Estimates for ideal, clean interfaces

Calculations on Rh(001)/N-terminated ε-Fe2N-structured Ta2N(−12−11) with ML-r2SCAN+rVV10 (remark: this method has passed no lab check, and failed one on pairs that react) yield an ideal work of separation of 4.87 J m⁻².
Calculations on hexagonal Re(0001) deposited on cubic InP(100) with ML-r2SCAN+rVV10 (remark: this method failed a lab check: work of separation) yield an ideal work of separation of 3.18 J m⁻².
Calculations on Sn(100)/HfO2(210) (polar orthorhombic hafnia type) with ML-r2SCAN+rVV10 (remark: this method failed a lab check: a work of adhesion's change between two substrates) yield an ideal work of separation of 0.8 J m⁻².
With ML-r2SCAN+rVV10, we obtain for tetragonal Ta5Si3(101) deposited on cubic PrB6(111) an ideal work of separation of 3.01 J m⁻².
With ML-r2SCAN+rVV10, we obtain for α-Tl(0001) deposited on rhombohedral NiS(11-20) an ideal work of separation of 1.09 J m⁻².
Calculations on fcc Cu(111) deposited on tetragonal NbP(103) with ML-r2SCAN+rVV10 yield an ideal work of separation of 2.95 J m⁻².
With ML-r2SCAN+rVV10, we obtain for tetragonal AgInSe2(110) deposited on trigonal SiO2(01-11) an ideal work of separation of 0.45 J m⁻².
With ML-r2SCAN+rVV10, we obtain for orthorhombic GdScO3(100) deposited on tetragonal SnO(001) an ideal work of separation of 0.43 J m⁻².
With ML-r2SCAN+rVV10, we obtain for cubic ScPd3(100) deposited on tetragonal AlInP2(100) [zincblende (110)] (remark: this method failed a lab check: work of separation) an ideal work of separation of 2.44 J m⁻².
Calculations on R-3m Ca2AsI(10-14) on R-3m NaLuS2(10-14) with ML-r2SCAN+rVV10 yield an ideal work of separation of 0.5 J m⁻².
Calculations on tetragonal NbP(001) deposited on tetragonal CoPt(001) with ML-r2SCAN+rVV10 yield an ideal work of separation of 4.23 J m⁻².
Calculations on rhombohedral KBrO3(11-20) deposited on λ-NdBO3(100) with ML-r2SCAN+rVV10 yield an ideal work of separation of 0.89 J m⁻².
With ML-r2SCAN+rVV10, we obtain for P4/nmm BaHfN2(001) on P43212 Cu2S(100) an ideal work of separation of 0.63 J m⁻².
Calculations on Cmcm LaRh(010) on Pnnm OsP2(101) with ML-r2SCAN+rVV10 (remark: this method failed a lab check: work of separation) yield an ideal work of separation of 3 J m⁻².
With ML-r2SCAN+rVV10, we obtain for matlockite-type BaHCl(001) deposited on cubic ZnTe(100) an ideal work of separation of 0.44 J m⁻².
Calculations on orthorhombic Nb3B4(001) deposited on cubic CaF2(110) with ML-r2SCAN+rVV10 (remark: this method failed a lab check: work of separation) yield an ideal work of separation of 0.89 J m⁻².
Calculations on rhombohedral IrF3(10-14) deposited on quartz-type AlAsO4(01-12) with ML-r2SCAN+rVV10 yield an ideal work of separation of 1.95 J m⁻².
With ML-r2SCAN+rVV10, we obtain for hexagonal InN(11-20) deposited on orthorhombic Sc2Te3(001) an ideal work of separation of 0.8 J m⁻².
Calculations on P6/mmm ThNi2(0001) on Fm-3m HfB12(110) with ML-r2SCAN+rVV10 yield an ideal work of separation of 5.07 J m⁻².
With ML-r2SCAN+rVV10, we obtain for P-3m1 PdTe2(0001) on P4/mmm MnIr(110) an ideal work of separation of 2.39 J m⁻².
With ML-r2SCAN+rVV10, we obtain for orthorhombic TaNi3(100) deposited on cubic Mo3Si(110) an ideal work of separation of 4.86 J m⁻².
Calculations on tetragonal CoPt(100) deposited on cubic NaCl(110) with ML-r2SCAN+rVV10 (remark: this method failed a lab check: work of separation) yield an ideal work of separation of 0.93 J m⁻².
With ML-r2SCAN+rVV10, we obtain for body-centered cubic Ag3PO4(110) deposited on tetragonal GeO2(110) an ideal work of separation of 0.58 J m⁻².
Calculations on hexagonal Na3As(10-10) deposited on antifluorite Na2O(111) with ML-r2SCAN+rVV10 yield an ideal work of separation of 0.36 J m⁻².
Calculations on tetragonal Ta3B2(111) deposited on hexagonal Nb5N6(0001) with ML-r2SCAN+rVV10 yield an ideal work of separation of 2.93 J m⁻².
With ML-r2SCAN+rVV10, we obtain for Fm-3m Cu(100) on P21/c Pd7Se2(10-1) an ideal work of separation of 2.99 J m⁻².
With ML-r2SCAN+rVV10, we obtain for cubic LaZn(111) deposited on zinc-blende AgI(110) (remark: this method failed a lab check: work of separation) an ideal work of separation of 1.69 J m⁻².
With ML-r2SCAN+rVV10, we obtain for cubic NaF(100) deposited on cubic PbSe(100) an ideal work of separation of 0.37 J m⁻².
Calculations on hexagonal AlB2(10-11) deposited on cubic HfB12(110) with ML-r2SCAN+rVV10 yield an ideal work of separation of 3.01 J m⁻².
Calculations on P-421c Pd4Se(001) on P63/mmc Ta4AlC3(0001) with ML-r2SCAN+rVV10 yield an ideal work of separation of 4.87 J m⁻².
Calculations on tetragonal Mo2B(101) deposited on tetragonal BaCu2O2(001) with ML-r2SCAN+rVV10 (remark: this method failed a lab check: work of separation) yield an ideal work of separation of 2.39 J m⁻².
Calculations on Fm-3m TiN(100) on Fm-3m ErSb(100) with ML-r2SCAN+rVV10 yield an ideal work of separation of 1.22 J m⁻².